Machine-learning estimates, not calculations

crystal, theory, remark, work of separation [J m⁻²]
P42/mnm Ti2N(110) on P63mc GaN(10-10), ML-estimated r²SCAN+rVV10, this method failed a lab check: work of separation, 3.02
C2/m NbTe2(10-1) on R-3 BaSnF6(01-12), ML-estimated r²SCAN+rVV10, this method failed a lab check: work of separation, 0.25
P-6m2 MoP(10-10) on Pnma SrNbO3(010), ML-estimated r²SCAN+rVV10, -, 2.07
Pmmn CrSBr(001) on Cmc21 Si2N2O(100), ML-estimated r²SCAN+rVV10, -, 0.41
Fm-3m Li2Te(111) on F-43m SiGe(110), ML-estimated r²SCAN+rVV10, -, 0.47
Pm-3m LaZn(100) on Fm-3m Ag(111), ML-estimated r²SCAN+rVV10, -, 2.12
Fd-3m LiZn(110) on Fm-3m ScB12(110), ML-estimated r²SCAN+rVV10, -, 3.09
C2/c MgGeO3(11-1) on R-3m CuAlO2(01-12), ML-estimated r²SCAN+rVV10, -, 0.87
Pm-3m TbHg(110) on Fm-3m Li2Se(111), ML-estimated r²SCAN+rVV10, this method failed a lab check: work of separation, 0.75
Fm-3m La(100) on F-43m ZnS(100), ML-estimated r²SCAN+rVV10, this method failed a lab check: work of separation, 2.87
Fddd TiGe2(111) on P63/mmc V2AlC(0001), ML-estimated r²SCAN+rVV10, -, 4.02
P63/mmc Hf(0001) on Pm-3m VIr3(111), ML-estimated r²SCAN+rVV10, -, 5.65
P213 PtAl(100) on Pnma SrY2O4(001), ML-estimated r²SCAN+rVV10, this method failed a lab check: work of separation, 1.58
Cmcm Pd3S(111) on Fm-3m CaTe(100), ML-estimated r²SCAN+rVV10, this method failed a lab check: work of separation, 1.44
P-3m1 Ta2C(0001) on Pm-3m HfIr3(100), ML-estimated r²SCAN+rVV10, -, 7.22
F-43m TiNiSn(110) on P42/mnm MgF2(110), ML-estimated r²SCAN+rVV10, -, 0.63